ML estimates (not first-principles results).

We ran ML-r²SCAN with HSE06's shift on a-AlBaZrSiOx (Al:Ba:Zr:Si = 71:12:10:7) (remark: a learned potential made the glass; this method failed a lab check) and found that its estimated optical gap E_opt from Tauc extrapolation is 5.8 eV.

We ran ML-r²SCAN with HSE06's shift on a-In–Ge–Te (3 at.% In, 27 at.% Ge and 70 at.% Te) (remark: a learned potential made the glass; this method failed a lab check) and found that its estimated optical gap E_opt from Tauc extrapolation is 0.5 eV.

When a-Si-Al-Y-O-N (cation ratio Si:Al:Y = 51:32:17, N/(N+O) = 0.61) is calculated with ML-r²SCAN with HSE06's shift (remark: a learned potential made the glass; this method failed a lab check), the estimated optical gap E_opt from Tauc extrapolation is 4.5 eV.

We ran ML-r²SCAN with HSE06's shift on a-SnZnWGaOx (Sn:Zn:W:Ga = 67:18:10:5) (remark: a learned potential made the glass; this method failed a lab check) and found that its estimated optical gap E_opt from Tauc extrapolation is 2.9 eV.

We ran ML-r²SCAN with HSE06's shift on a-Mg–Si–Sb–Te (26 at.% Mg, 11 at.% Si, 17 at.% Sb and 46 at.% Te) (remark: a learned potential made the glass; this method failed a lab check) and found that its estimated optical gap E_opt from Tauc extrapolation is 1.4 eV.

When a-Si-Ca-O-N (cation ratio Si:Ca = 66:34, N/(N+O) = 0.35) is calculated with ML-r²SCAN with HSE06's shift (remark: a learned potential made the glass; this method failed a lab check), the estimated optical gap E_opt from Tauc extrapolation is 5.3 eV.

We ran ML-r²SCAN with HSE06's shift on amorphous Al52Si30Zr18 oxynitride with 40% N (remark: a learned potential made the glass; this method failed a lab check) and found that its estimated optical gap E_opt from Tauc extrapolation is 4.0 eV.

When a-Ge–Sb–Se–S (28 at.% Ge, 21 at.% Sb, 41 at.% Se and 10 at.% S) is calculated with ML-r²SCAN with HSE06's shift (remark: a learned potential made the glass; this method failed a lab check), the estimated optical gap E_opt from Tauc extrapolation is 0.9 eV.

When a-Ta–As–Se (28 at.% Ta, 38 at.% As and 34 at.% Se) is calculated with ML-r²SCAN with HSE06's shift (remark: a learned potential made the glass; this method failed a lab check), the estimated optical gap E_opt from Tauc extrapolation is 1.8 eV.

When amorphous zirconium sodium oxide (Na/(Zr+Na) = 0.19) is calculated with ML-r²SCAN with HSE06's shift (remark: a learned potential made the glass; this method failed a lab check), the estimated optical gap E_opt from Tauc extrapolation is 5.2 eV.

We ran ML-r²SCAN with HSE06's shift on a-TaTiZrOx (Ta:Ti:Zr = 40:31:29) (remark: a learned potential made the glass; this method failed a lab check) and found that its estimated optical gap E_opt from Tauc extrapolation is 4.4 eV.

When Nb–Hf–As metallic glass (57 at.% Nb, 16 at.% Hf and 27 at.% As) is calculated with ML-r²SCAN with HSE06's shift (remark: a learned potential made the glass; this method failed a lab check), the estimated optical gap E_opt from Tauc extrapolation is 2.9 eV.

We ran ML-r²SCAN with HSE06's shift on a-Ge–As–Se (7 at.% Ge, 65 at.% As and 28 at.% Se) (remark: a learned potential made the glass; this method failed a lab check) and found that its estimated optical gap E_opt from Tauc extrapolation is 1.1 eV.

When a-In–Si–Te (23 at.% In, 23 at.% Si and 54 at.% Te) is calculated with ML-r²SCAN with HSE06's shift (remark: a learned potential made the glass; this method failed a lab check), the estimated optical gap E_opt from Tauc extrapolation is 0.9 eV.

When amorphous Hf77Cu12La11 oxide is calculated with ML-r²SCAN with HSE06's shift (remark: a learned potential made the glass; this method failed a lab check), the estimated optical gap E_opt from Tauc extrapolation is 4.6 eV.

We ran ML-r²SCAN with HSE06's shift on a-AlCaSiOx (Al:Ca:Si = 50:28:22) (remark: a learned potential made the glass; this method failed a lab check) and found that its estimated optical gap E_opt from Tauc extrapolation is 5.9 eV.

When amorphous Ge78W18Ga4 oxide is calculated with ML-r²SCAN with HSE06's shift (remark: a learned potential made the glass; this method failed a lab check), the estimated optical gap E_opt from Tauc extrapolation is 4.6 eV.

We ran ML-r²SCAN with HSE06's shift on a-TaMgNbOx (Ta:Mg:Nb = 61:35:4) (remark: a learned potential made the glass; this method failed a lab check) and found that its estimated optical gap E_opt from Tauc extrapolation is 4.7 eV.

When amorphous Si34In23Se43 is calculated with ML-r²SCAN with HSE06's shift (remark: a learned potential made the glass; this method failed a lab check), the estimated optical gap E_opt from Tauc extrapolation is 1.1 eV.

We ran ML-r²SCAN with HSE06's shift on a-ZrYOx (Zr:Y = 61:39) (remark: a learned potential made the glass; this method failed a lab check) and found that its estimated optical gap E_opt from Tauc extrapolation is 5.2 eV.

We ran ML-r²SCAN with HSE06's shift on amorphous silicon germanium zirconium oxide (Si₀.₈₃Ge₀.₁₁Zr₀.₀₆O₂) (remark: a learned potential made the glass; this method failed a lab check) and found that its estimated optical gap E_opt from Tauc extrapolation is 6.3 eV.

We ran ML-r²SCAN with HSE06's shift on a-HfTaOx (Hf:Ta = 65:35) (remark: a learned potential made the glass; this method failed a lab check) and found that its estimated optical gap E_opt from Tauc extrapolation is 4.9 eV.

We ran ML-r²SCAN with HSE06's shift on amorphous hafnium yttrium oxide (Y/(Hf+Y) = 0.2) (remark: a learned potential made the glass; this method failed a lab check) and found that its estimated optical gap E_opt from Tauc extrapolation is 5.5 eV.

When amorphous bismuth boron oxide (Bi₀.₇₁B₀.₂₉O₁.₅) is calculated with ML-r²SCAN with HSE06's shift (remark: a learned potential made the glass; this method failed a lab check), the estimated optical gap E_opt from Tauc extrapolation is 3.4 eV.

We ran ML-r²SCAN with HSE06's shift on amorphous lead calcium oxide (Pb₀.₈₆Ca₀.₁₄O) (remark: a learned potential made the glass; this method failed a lab check) and found that its estimated optical gap E_opt from Tauc extrapolation is 2.6 eV.

When a-Si-B-Y-O-N (cation ratio Si:B:Y = 71:21:8, N/(N+O) = 0.36) is calculated with ML-r²SCAN with HSE06's shift (remark: a learned potential made the glass; this method failed a lab check), the estimated optical gap E_opt from Tauc extrapolation is 5.1 eV.

We ran ML-r²SCAN with HSE06's shift on amorphous In43Al32Ta13Sn12 oxide (remark: a learned potential made the glass; this method failed a lab check) and found that its estimated optical gap E_opt from Tauc extrapolation is 3.4 eV.

We ran ML-r²SCAN with HSE06's shift on a-Ba–Te–Se (16 at.% Ba, 58 at.% Te and 26 at.% Se) (remark: a learned potential made the glass; this method failed a lab check) and found that its estimated optical gap E_opt from Tauc extrapolation is 0.9 eV.

We ran ML-r²SCAN with HSE06's shift on a-Y–Nb–Sb–S (40 at.% Y, 9 at.% Nb, 20 at.% Sb and 31 at.% S) (remark: a learned potential made the glass; this method failed a lab check) and found that its estimated optical gap E_opt from Tauc extrapolation is 2.0 eV.

We ran ML-r²SCAN with HSE06's shift on amorphous W76La15Si9 oxide (remark: a learned potential made the glass; this method failed a lab check) and found that its estimated optical gap E_opt from Tauc extrapolation is 4.2 eV.

We ran ML-r²SCAN with HSE06's shift on amorphous silicon titanium hafnium oxide (Si₀.₄₂Ti₀.₃₆Hf₀.₂₂O₂) (remark: a learned potential made the glass; this method failed a lab check) and found that its estimated optical gap E_opt from Tauc extrapolation is 4.5 eV.

We ran ML-r²SCAN with HSE06's shift on a-Ge–Si–Te–S (8 at.% Ge, 4 at.% Si, 66 at.% Te and 22 at.% S) (remark: a learned potential made the glass; this method failed a lab check) and found that its estimated optical gap E_opt from Tauc extrapolation is 0.7 eV.